These calculated values have been blurred a little, so none is exact

{"formula": "4H-SiC", "case": "complex of one O atom in an interstitial position and one O atom in an interstitial position at nearest-neighbour separation", "xc": "approximate HSE06", "remark": "O_i–O_i(+2) can rearrange into a lower defect", "(+2/0) level measured from the valence band maximum [eV]": 0.6}
{"formula": "monoclinic HfO2", "sg": "P21/c", "case": "1NN complex of Ba at a site normally held by Hf with W substituting for Hf", "xc": "approximate HSE06", "binding energy (positive if they attract) (Ba_Hf(-1) + W_Hf(+2) → Ba_Hf–W_Hf(+1)) [eV]": 0.71}
{"formula": "wurtzite GaN", "sg": "P63mc", "case": "nearest-neighbor pair of Sc on the Ga site and P at a N site", "xc": "approximate HSE06", "binding energy (attraction positive) for P_N(+1) + Sc_Ga(0) → P_N–Sc_Ga(+1) [eV]": -0.26}
{"formula": "diamond cubic Si", "sg": "Fd-3m", "case": "Se on Si's site next to Zn on Si's site", "xc": "approximate HSE06", "transition level for +1/0 relative to the VBM [eV]": 0.48}
{"formula": "wurtzite AlN", "case": "first-neighbour pair formed by the Be_Al substitutional defect and Be substituting for Al", "xc": "approximate HSE06", "remark": "the host may rearrange around Be_Al–Be_Al(+1)", "transition level for +1/-1 relative to the VBM [eV]": 1.39}
{"formula": "Hf0.5Zr0.5O2 in hafnia's polar orthorhombic form, with Hf and Zr in alternate (001) planes", "case": "complex of La replacing a Zr atom and substitutional Ti on the Hf sublattice", "xc": "approximate HSE06", "charge-neutral pair binding energy [eV]": 0.93}